Machine-learning estimates for materials that may not exist (not simulated directly)

[ML-r2SCAN with HSE06 band edges] AgSO3F (P21), F on O's site, in the growth that favours it most (remark: further charges may be stable): formation energy with Fermi level at valence band top (charge +1) = -0.54 eV
[ML-r2SCAN with HSE06 band edges] Mg3H5F (P2/m, No. 10), interstitial tin atom (Sn(i)), at the chemical potential limit most favorable to the defect (remark: further charges may be stable): formation energy with Fermi level at valence band top (charge +1) = 1.83 eV
[ML-r2SCAN+rVV10 with HSE06 band edges] MgHg3Se4 (P-43m), Be on Se's site, in the growth that favours it most (remark: further charges may be stable): formation energy with Fermi level at valence band top (charge +1) = 1.85 eV
[ML-r2SCAN with HSE06 band edges] CsNa4NbO5 (P-1), interstitial O, in the growth that favours it most (remark: further charges may be stable): formation energy with Fermi level at valence band top (charge +1) = 0.71 eV
[ML-r2SCAN with HSE06 band edges] CuScO2 (copper scandium oxide) (R-3m, No. 166), interstitial hydrogen atom (H(i)), at the chemical potential limit most favorable to the defect (remark: further charges may be stable): formation energy with Fermi level at valence band top (charge +1) = 0.33 eV
[ML-r2SCAN with HSE06 band edges] SrCuScSe3 (P2_1/m, No. 11), substitutional zirconium impurity at the scandium site (ZrSc), at the chemical potential limit most favorable to the defect (remark: further charges may be stable): formation energy with Fermi level at valence band top (charge +1) = -0.39 eV
[ML-r2SCAN with HSE06 band edges] Ag2NiSiSe2S2 (Fmm2), Si vacancy, in the growth that favours it most (remark: further charges may be stable): formation energy with Fermi level at valence band top (charge +1) = 2.09 eV
[ML-r2SCAN with HSE06 band edges] ScGa3N4 (Cm, No. 8), substitutional holmium impurity at the scandium site (HoSc), at the chemical potential limit most favorable to the defect (remark: further charges may be stable): formation energy with Fermi level at valence band top (charge +1) = 0.38 eV
[ML-r2SCAN with HSE06 band edges] Sr2ZnO3 (Pnma), Y on O's site, in the growth that favours it most (remark: further charges may be stable): formation energy with Fermi level at valence band top (charge +1) = 3.10 eV
[ML-r2SCAN with HSE06 band edges] TiSnO4 (I4_1md, No. 109), substitutional gallium impurity at the tin site (GaSn), at the chemical potential limit most favorable to the defect (remark: further charges may be stable): formation energy with Fermi level at valence band top (charge +1) = 1.46 eV
[ML-r2SCAN+rVV10 with HSE06 band edges] TlLuSe2 (R-3m, No. 166), interstitial hydrogen atom (H(i)), at the chemical potential limit most favorable to the defect (remark: further charges may be stable): formation energy with Fermi level at valence band top (charge +1) = 1.75 eV
[ML-r2SCAN with HSE06 band edges] Y3O4Br (Cmcm, No. 63), substitutional zirconium impurity at the yttrium site (ZrY), at the chemical potential limit most favorable to the defect (remark: further charges may be stable): formation energy with Fermi level at valence band top (charge +1) = -4.03 eV
[ML-r2SCAN+rVV10 with HSE06 band edges] Zn3Te2Se (Cc, No. 9), interstitial hydrogen atom (H(i)), at the chemical potential limit most favorable to the defect (remark: further charges may be stable): formation energy with Fermi level at valence band top (charge +1) = 1.20 eV
[ML-r2SCAN with HSE06 band edges] Rb3Cr7O12 (C2/m, No. 12), interstitial hydrogen atom (H(i)), at the chemical potential limit most favorable to the defect (remark: further charges may be stable): formation energy with Fermi level at valence band top (charge +1) = -0.49 eV
[ML-r2SCAN with HSE06 band edges] Zn5Se4Te (R3m), interstitial Te, in the growth that favours it most (remark: further charges may be stable): formation energy with Fermi level at valence band top (charge +1) = 2.65 eV
[ML-r2SCAN with HSE06 band edges] Ge3Si13 (P1, No. 1), substitutional antimony impurity at the germanium site (SbGe), at the chemical potential limit most favorable to the defect (remark: further charges may be stable): formation energy with Fermi level at valence band top (charge +1) = 0.19 eV
[ML-r2SCAN with HSE06 band edges] CuAlTeSe (I2_12_12_1, No. 24), tellurium vacancy (VTe), at the chemical potential limit most favorable to the defect (remark: further charges may be stable): formation energy with Fermi level at valence band top (charge +1) = 2.51 eV
[ML-r2SCAN with HSE06 band edges] Sc4In2O9 (P-3c1, No. 165), substitutional aluminum impurity at the indium site (AlIn), at the chemical potential limit most favorable to the defect (remark: further charges may be stable): formation energy with Fermi level at valence band top (charge +1) = -0.02 eV
[ML-r2SCAN with HSE06 band edges] hafnon (hafnium(IV) silicate), interstitial hafnium (Hf(i)), at the chemical potential limit most favorable to the defect (remark: further charges may be stable): formation energy with Fermi level at valence band top (charge +1) = 3.94 eV
[ML-r2SCAN with HSE06 band edges] Ba4MgSi2As6 (Fddd, No. 70), magnesium vacancy (VMg), at the chemical potential limit most favorable to the defect (remark: further charges may be stable): formation energy with Fermi level at valence band top (charge +1) = 1.87 eV
[ML-r2SCAN with HSE06 band edges] Ca5P8 (C2/m), S on P's site, in the growth that favours it most (remark: further charges may be stable): formation energy with Fermi level at valence band top (charge +1) = 0.04 eV
[ML-r2SCAN with HSE06 band edges] HfO2 (Pca21), Y on Hf's site, in the growth that favours it most (remark: further charges may be stable): formation energy with Fermi level at valence band top (charge +1) = 1.66 eV
[ML-r2SCAN+rVV10 with HSE06 band edges] GeSeS (C2/m, No. 12), substitutional nitrogen impurity at the selenium site (NSe), at the chemical potential limit most favorable to the defect (remark: further charges may be stable): formation energy with Fermi level at valence band top (charge +1) = 2.94 eV
[ML-r2SCAN with HSE06 band edges] Na3BP2 (P2_1/c, No. 14), substitutional gallium impurity at the boron site (GaB), at the chemical potential limit most favorable to the defect (remark: further charges may be stable): formation energy with Fermi level at valence band top (charge +1) = 1.01 eV